Estimates, from a fitted model

For each compound: ML-estimated Young's modulus [GPa]; ML-estimated coefficient of thermal conductivity [W/(cm K)]; ML-estimated Debye temperature Θ_D [K]; ML-estimated formation enthalpy [eV/atom]
Ta<sub>0.3</sub>Ti<sub>0.7</sub>C<sub>0.98</sub> | 509 0.364 756 -0.97
AlOTi2 | 220 0.227 589 -1.62
GeMo<sub>5</sub>P<sub>2</sub> | 300 0.136 437 -0.41
Ce<sub>0.5</sub>Sm<sub>2.5</sub>NbO<sub>7</sub> | 180 0.0097 421 -3.59
N<sub>4</sub>Ti<sub>6</sub>V<sub>6</sub>Zr<sub>7</sub> | 200 0.178 393 -0.80
Ti<sub>0.64</sub>W<sub>0.36</sub>C | 522 0.300 747 -0.73
CuHfO<sub>3</sub> (Pnma) | 180 0.0390 397 -2.59
Ta<sub>0.33</sub>Fe<sub>0.67</sub> | 280 0.128 407 -0.15
Hf<sub>0.2</sub>Nb<sub>0.8</sub>B<sub>2</sub> | 540 0.75 800 -0.79
Pt<sub>6</sub>Sb<sub>5</sub>Sm<sub>3</sub> | 100 0.107 200 -0.97
AgGe<sub>6</sub> | 74 0.148 261 0.08
Ni0.48Al0.32Co6.32W0.88 | 260 0.156 442 -0.06
Hf0.8Si0.2O0.91 | 250 0.084 404 -2.82
SrAl<sub>0.44</sub>Pt<sub>0.56</sub>Ge | 90 0.071 252 -0.79
Al<sub>0.75</sub>Si<sub>0.25</sub> | 90 0.96 433 -0.02
Zr<sub>1.7</sub>Ti<sub>0.3</sub>O<sub>4</sub> | 230 0.0319 574 -3.68
As<sub>4</sub>Ca<sub>2</sub>Sr<sub>3</sub> | 66 0.0149 258 -1.25
Hf0.6Fe0.4C | 310 0.126 482 -0.54
Dy<sub>0.7</sub>Zr<sub>0.3</sub>C<sub>0.94</sub> | 220 0.109 463 -0.67
CeMnO3 | 160 0.0344 429 -2.99
MnNb<sub>7</sub> | 120 0.323 293 -0.02
NbN<sub>0.833</sub>C<sub>0.147</sub> | 430 0.392 488 -1.11
MnNiAuP | 110 0.106 226 -0.34
CeGa<sub>0.3</sub>Al<sub>0.7</sub>Mg | 77 0.0188 280 -0.39
Fe<sub>3.52</sub>Ge<sub>0.48</sub>N<sub>0.95</sub> | 200 0.062 410 -0.10
Al<sub>6</sub>Ge | 79 0.87 381 -0.02
Er2Ti2Se7 (C2/m) | 71 0.0085 226 -1.57
N<sub>3</sub>NiTi<sub>4</sub> | 320 0.191 676 -1.47
Fe<sub>13</sub>S<sub>126</sub> | 23 0.0277 214 -0.15
Al<sub>126</sub>Co<sub>13</sub> | 130 0.418 488 -0.17
C<sub>5</sub>HfTaTiVYb | 370 0.119 504 -0.76
V<sub>10.91</sub>Co<sub>2.09</sub> | 160 0.295 423 -0.12